# Properties predicted by machine learning for real and hypothetical materials

Formula  Theory  Remark  Electron barrier [eV]
MnTe(0001) contacted by V2GaC(10-10)  ML-r2SCAN+rVV10 with HSE06 band edges  this method failed a lab check  0.7
Fm-3m ScSe(100) on P-43m Cu3TaS4(100)  ML-r2SCAN+rVV10 with HSE06 band edges  this method failed a lab check  0.6
Mg3Nb6O11(11-20) contacted by SrPd2(100)  ML-r2SCAN+rVV10 with HSE06 band edges  this method failed a lab check  0.7
ScAl3N4(010) [wurtzite (11-20)] contacted by WC(10-10)  ML-r2SCAN+rVV10 with HSE06 band edges  this method failed a lab check  2.2
Pm-3n V3Sn(100) on P63/mmc MoS2(0001), fit 2  ML-r2SCAN+rVV10 with HSE06 band edges  this method failed a lab check  0.7
Pm-3m Cu3Au(100) on R-3 NiTiO3(0001)  ML-r2SCAN+rVV10 with HSE06 band edges  this method failed a lab check  1.3
UO3(110) contacted by Cu(111)  ML-r2SCAN+rVV10 with HSE06 band edges  this method failed a lab check  0.4
Fm-3m Co2FeSi(100) on P63/mmc Sc2O2S(0001)  ML-r2SCAN+rVV10 with HSE06 band edges  this method failed a lab check  1.0
BaSnO3(100) contacted by Nb2B3(010)  ML-r2SCAN+rVV10 with HSE06 band edges  this method failed a lab check  -0.7
Y2SiO5(11-1) contacted by Ca(100)  ML-r2SCAN+rVV10 with HSE06 band edges  this method failed a lab check  1.1
cubic CdSe(110) contacted by ScSb(100)  ML-r2SCAN+rVV10 with HSE06 band edges  this method failed a lab check  -0.1
MgSiAs2(110) contacted by RuAl(110)  ML-r2SCAN+rVV10 with HSE06 band edges  this method failed a lab check  0.7
SnO2(110) contacted by RuO2(100)  ML-r2SCAN+rVV10 with HSE06 band edges  this method failed a lab check  0.2
SrZnO2(100) contacted by Ni(111)  ML-r2SCAN+rVV10 with HSE06 band edges  this method failed a lab check  2.2
Pm-3m LaPd3(100) on P-42m AgIn5Se8(001)  ML-r2SCAN+rVV10 with HSE06 band edges  this method failed a lab check  0.5
CuAlTe2(001) contacted by TiSe2(0001)  ML-r2SCAN+rVV10 with HSE06 band edges  this method failed a lab check  1.3
RbF(100) contacted by Ti2GaN(0001)  ML-r2SCAN+rVV10 with HSE06 band edges  this method failed a lab check  0.8
I4/mmm Pt2Si(101) on Cccm SrGa2Te4(010)  ML-r2SCAN+rVV10 with HSE06 band edges  this method failed a lab check  0.1
Zr2N2S(0001) contacted by cubic NbN(100)  ML-r2SCAN+rVV10 with HSE06 band edges  this method failed a lab check  -0.1
K2Te(111) contacted by Mo2C(101)  ML-r2SCAN+rVV10 with HSE06 band edges  this method failed a lab check  0.1
6H SiC(10-10) contacted by IrSi(101)  ML-r2SCAN+rVV10 with HSE06 band edges  this method failed a lab check  1.7
YInO3(10-10) contacted by Au(111)  ML-r2SCAN+rVV10 with HSE06 band edges  this method failed a lab check  1.3
TaVO5(100) contacted by NbPd3(001)  ML-r2SCAN+rVV10 with HSE06 band edges  this method failed a lab check  0.1
CaNb2O6(010) contacted by ScSb(100)  ML-r2SCAN+rVV10 with HSE06 band edges  this method failed a lab check  0.7
Pm-3m HoTl(111) on P63/mmc GaSe(0001), fit 2  ML-r2SCAN+rVV10 with HSE06 band edges  this method failed a lab check; 4f levels left out  0.9
B6P(10-11) contacted by Ni3S2(10-11)  ML-r2SCAN+rVV10 with HSE06 band edges  this method failed a lab check  1.6
NdOCl(001) contacted by Al(111)  ML-r2SCAN+rVV10 with HSE06 band edges  this method failed a lab check; 4f levels left out  2.0
P63/mmc Ti3Al(0001) on P-3m1 MgAl2C2(10-11)  ML-r2SCAN+rVV10 with HSE06 band edges  this method failed a lab check  1.2
I41md NbP(001) on F-43m CuBr(110)  ML-r2SCAN+rVV10 with HSE06 band edges  this method failed a lab check  1.0
P-6m2 WC(10-10) on P42/mnm MgSb2O6(100)  ML-r2SCAN+rVV10 with HSE06 band edges  this method failed a lab check  0.0
Cu2ZnGeSe4(001) contacted by TaSi2(10-10)  ML-r2SCAN+rVV10 with HSE06 band edges  this method failed a lab check  0.2
Ca2SiO4(010) contacted by Sc5Ge3(0001), coincidence cell 2  ML-r2SCAN+rVV10 with HSE06 band edges  this method failed a lab check  1.0